Estimates, from a fitted model

# ML-estimated polycrystalline bulk modulus [GPa]
O₁.₅Mn₁.₅Pd 125
intermetallic La₃Bi₅Zn 61
ZnFeH₄NF₆ 52
LiSc0.99Cr0.01SiO4 129
Ca₀.₅₅Ba₀.₄₅Ti₀.₄Zr₀.₆O₃ 146
Tm0.04Lu0.96 48.4
Ni₂Mo₃C₀.₂₇N₀.₇₃ 342
Zr₃.₉₇Ti₀.₀₃O (zirconium titanium oxide) 128
tetragonal Rb₃RuF₇ (rubidium ruthenium fluoride) (No. 127) 28.2
MgCuBr₄ (magnesium copper bromide) 15.7
Sm₁.₆₅Bi₀.₃₅Ir₂O₇ (samarium bismuth iridium oxide) 193
BaInMn2P2Sb 47.9
Sn₂P₂O 29.9
Rb₀.₇K₄.₃Tl₃O (rubidium potassium thallium oxide) 17.5
Zr2O7Au2 161
SiMo₅Ge₂ 235